orthorhombic ZnAl2GeSb4 (P2221) by ML-DFT-HSE06 → heat of formation -0.15 eV per atom